Output of a DFT surrogate for possibly hypothetical materials:

Compound; Space group; System; Method; Remark; Result
CaPtCuAl5; Imm2; (211) face; ML-r2SCAN; -; work function φ 4.10 eV
β-Al1.25In0.25Ga0.5O3/β-Al0.75In0.5Ga0.75O3 on β-Al1.5In0.25Ga0.25O3(−201); -; -; an ML model of a dielectric-dependent hybrid+SOC; this method failed a lab check; valence band offset (β-Al1.25In0.25Ga0.5O3 relative to β-Al0.75In0.5Ga0.75O3) -0.46 eV
Li2MnTcO4; Pc; -; ML-r2SCAN, with HSE06's ε∞; -; static dielectric constant κ 13.5
TbMn6Ge6; P6/mmm; (10-10) face; ML-PBEsol; -; E_surf 1.82 J m⁻²